Estimates, from a fitted model

Columns: ML-estimated bulk modulus [GPa]; ML-estimated Debye temperature [K]; ML-estimated CTE [10⁻⁶/K]; ML-estimated average atomic volume [Å³]; ML-estimated fusion temperature [K]
AsC10, 102 770 9.1 9.96 1659
RbLuV4O11, 55 330 9.4 15.18 1504
yttrium dibromide, 21.6 180 24.1 30.3 1074
PbEuSe2N, 58 180 13.8 22.6 1164
K6Al5As7, 31.1 240 23.0 27.0 1271
EuGe6 (Cmcm, no. 63), 65 280 14.1 21.0 853
Ca5Zr2Sb3Cu3F15, 63 310 16.4 15.64 1210
tin carbide, 139 460 4.3 15.80 1450
BaSrAsF (P4/nmm), 40.4 250 19.9 27.6 1552
ScSb0.05N0.95, 201 770 8.7 11.88 3010
Ba2P, 26.8 160 19.9 38.4 1293
LuCrGe, 94 280 11.7 18.35 1812
Ti3Si0.47Ge0.53C2, 172 730 9.3 12.13 2448
Ge(V3S4)2, 99 420 13.1 16.11 1701
MgSc2O4, 166 680 7.5 11.70 2612
CsCoP, 24.4 190 21.0 28.0 1140
MgFeSbF, 70 300 18.0 16.76 1276
YAlF6, 67 470 4.5 14.87 1432
TaCr2SbSe8, 43.4 210 11.2 22.2 1211
Na3MnH5, 25.7 420 33.0 12.79 719
rubidium phosphide (P6_3/mmc, no. 194), 14.0 140 39.8 41.0 870
CeYSi, 57 260 10.6 26.9 1894
MnZn2ZrSSe4, 50.0 230 9.8 23.1 1406
LaIr4As12, 144 330 8.2 18.66 1684
TaZn2, 165 360 10.9 14.81 1604
AgB5, 177 750 7.0 8.79 1823
Mn4Fe4Cu3Si6, 153 520 12.1 12.00 1351
Zn3AgPb3SbF24, 32.5 230 18.6 14.45 708
Ba4LaAs5O18, 65 330 11.9 15.96 1463
NdYH6, 76 440 13.6 10.26 1347
La3Co5S12, 80 350 13.2 18.54 1437
Rh0.6Fe0.4O2H (Pmn2_1, no. 31), 171 520 9.1 8.41 1220